Surrogate-model predictions

compound  functional  remark  result
CrB-type TaB (111) on tetragonal MnO₂ (100)  surrogate r2SCAN+rVV10  this method failed a lab check: work of separation  ideal work of separation (W_sep) 3.3 J/m^2
fcc Au (100) on fcc Pb (111)  surrogate r2SCAN+rVV10  -  ideal work of separation (W_sep) 2 J/m^2
Zr (0001)/MgO (110) (rock salt type)  surrogate r2SCAN+rVV10  this method failed a lab check: a work of adhesion's change between two substrates  separation work 2.5 J/m^2
orthorhombic CrB (010) on rhombohedral InSe (0001)  surrogate r2SCAN+rVV10  this method failed a lab check: work of separation  ideal work of separation (W_sep) 1.5 J/m^2
cubic MgPd (110) on B2 TiTc (111)  surrogate r2SCAN+rVV10  -  ideal work of separation (W_sep) 2.9 J/m^2
AuCu3-type TmIn₃ (110) on tetragonal Ta₂Ni (211)  surrogate r2SCAN+rVV10  -  ideal work of separation (W_sep) 3.2 J/m^2
orthorhombic Ca₂Si (011) on tetragonal PtS (112)  surrogate r2SCAN+rVV10  -  ideal work of separation (W_sep) 2.6 J/m^2
bcc V (110) on rhombohedral GeTe (112̄0)  surrogate r2SCAN+rVV10  this method failed a lab check: work of separation  ideal work of separation (W_sep) 2.9 J/m^2
P42/mnm IrO2(101) on Pnma BaI2(001)  surrogate r2SCAN+rVV10  this method failed a lab check: work of separation  ideal work of separation (W_sep) 0.8 J/m^2
cubic AgBr (111) on orthorhombic CaSO₄ (100)  surrogate r2SCAN+rVV10  -  ideal work of separation (W_sep) 0.3 J/m^2
tetragonal Ta₂B (001) on tetragonal SrHBr (001)  surrogate r2SCAN+rVV10  this method failed a lab check: work of separation  ideal work of separation (W_sep) 0.6 J/m^2
Cmcm NbB(010) on Pm-3m CsPbF3(110)  surrogate r2SCAN+rVV10  this method failed a lab check: work of separation  ideal work of separation (W_sep) 1.2 J/m^2
tetragonal CuGaTe₂ (110) on trigonal SiO₂ (011̄1)  surrogate r2SCAN+rVV10  -  ideal work of separation (W_sep) 0.7 J/m^2
hexagonal YCu₅ (0001) on cubic C (100)  surrogate r2SCAN+rVV10  this method failed a lab check: work of separation  ideal work of separation (W_sep) 3.5 J/m^2
Na (110)/HfSi₂ (111) (C49 type)  surrogate r2SCAN+rVV10  this method has passed no lab check, and failed one on pairs that react  separation work 1.2 J/m^2
trigonal CaMg₂Bi₂ (0001) on trigonal Nd₂O₂S (0001)  surrogate r2SCAN+rVV10  -  ideal work of separation (W_sep) 0.9 J/m^2
CuZn (110)/AlN (112̄0) (wurtzite type)  surrogate r2SCAN+rVV10  this method failed its lab check  separation work 1.6 J/m^2
orthorhombic BaBr₂ (001) on rhombohedral SbI₃ (011̄2)  surrogate r2SCAN+rVV10  -  ideal work of separation (W_sep) 0.2 J/m^2
Fd-3m MgCu2(111) on P63/mcm Y5Ge3(0001)  surrogate r2SCAN+rVV10  -  ideal work of separation (W_sep) 2.7 J/m^2
tetragonal AlInP₂ (112) [zincblende (110)] on tetragonal BaTiO₃ (110)  surrogate r2SCAN+rVV10  -  ideal work of separation (W_sep) 1.5 J/m^2
cubic MgPd (110) on rhombohedral Pd₂₀Te₇ (112̄0)  surrogate r2SCAN+rVV10  -  ideal work of separation (W_sep) 2.3 J/m^2
P-62m Pd2Ge(10-10) on R-3m HgIn(11-20)  surrogate r2SCAN+rVV10  -  ideal work of separation (W_sep) 2 J/m^2
Pm-3m NiAl(110) on P4/nmm LaOF(101)  surrogate r2SCAN+rVV10  this method failed a lab check: work of separation  ideal work of separation (W_sep) 1 J/m^2
hexagonal ScTe (101̄0) on orthorhombic ScSi (010)  surrogate r2SCAN+rVV10  -  ideal work of separation (W_sep) 0.7 J/m^2